Cu$_{3}$Mg$_{2}$SbO$_{6}$ (space group #193) by ML-r2SCAN+U -> formation energy -1.76 eV/atom
Mn$_{2}$HfWO$_{8}$ (space group #65) by ML-r2SCAN+U -> formation energy -2.51 eV/atom